ML-r2SCAN+rVV10 gives Pb(111) on C(0001) (graphite structure) (remark: this method failed a lab check) a work of separation of 0.37 J/m².
ML-r2SCAN+rVV10 predicts that the SrF₂(110) (fluorite type)–Au(111) interface (remark: this method failed a lab check) has a work of separation of 0.44 J/m².
ML-r2SCAN+rVV10 gives the V₂C(111) (ζ-Fe2N type)–CuZn(110) interface (remark: this method failed a lab check) a work of separation of 2.99 J/m².
ML-r2SCAN+rVV10 gives the CoSi₂(110) (fluorite type)–Pb(111) interface (remark: this method failed a lab check) a work of separation of 1.57 J/m².
ML-r2SCAN+rVV10 gives the TiC(001) (rock salt type)–Sr(111) interface (remark: this method failed a lab check) a work of separation of 1.44 J/m².
ML-r2SCAN+rVV10 predicts that the Sn-ended CaSnO₃(010) (orthorhombic perovskite type)–In(101) interface (remark: this method failed a lab check) has a work of separation of 1.15 J/m².
ML-r2SCAN+rVV10 predicts that the YF₃(111) (β-YF3 type)–Sn(100) interface (remark: this method failed a lab check) has a work of separation of 0.35 J/m².
ML-r2SCAN+rVV10 predicts that the NaTaO₃(001) (orthorhombic perovskite type)–La(111) interface (remark: this method failed a lab check) has a work of separation of 1.80 J/m².